Estimated by a model fitted to DFT

{"formula": "cubic AgSbF6(110) grown on cubic RuSi(110)", "xc": "ML-estimated r²SCAN+rVV10", "work of separation [J/m²]": 1.16}
{"formula": "rhombohedral Sb(0001) grown on β-ThCl4(100)", "xc": "ML-estimated r²SCAN+rVV10", "remark": "this method failed a lab check: work of separation", "work of separation [J/m²]": 0.18}
{"formula": "ε-Cu15Si4(110) grown on cubic Mo3Si(110)", "xc": "ML-estimated r²SCAN+rVV10", "work of separation [J/m²]": 4.72}
{"formula": "P4/mmm CuAu(101) on P63/mmc CuS(0001)", "xc": "ML-estimated r²SCAN+rVV10", "work of separation [J/m²]": 1.58}
{"formula": "trigonal La2O2Se(0001) grown on trigonal Ge2Sb2Te5(0001)", "xc": "ML-estimated r²SCAN+rVV10", "work of separation [J/m²]": 0.48}
{"formula": "cubic Ar(111) grown on zinc-blende BN(110)", "xc": "ML-estimated r²SCAN+rVV10", "work of separation [J/m²]": 0.21}
{"formula": "hexagonal SrAgP(10-12) grown on orthorhombic CaB2O4(001)", "xc": "ML-estimated r²SCAN+rVV10", "work of separation [J/m²]": 0.8}
{"formula": "cubic YZn(100) grown on cubic Co2MnSi(211)", "xc": "ML-estimated r²SCAN+rVV10", "work of separation [J/m²]": 3.34}